Ga4SiO8 (C2/m), Cl on O's site, in the growth that favours it most by ML-r2SCAN with HSE06 band edges (remark: further charges may be stable) → formation energy ΔEf with the Fermi level at the center of the bandgap 1.00 eV
tetragonal La14Zn28Co3Si12Sn21 (P-4m2) by ML-r2SCAN meta-GGA → G 43.5 GPa
amorphous Mo52Lu21Si14Ta13 oxide by ML-r2SCAN meta-GGA (remark: a learned potential made the glass) → total dielectric constant (electronic + ionic) 11.2
cubic Nb (Im-3m), single hafnium impurity atom by ML-r2SCAN meta-GGA → ΔH_sol (elemental solute reference) 0.28 eV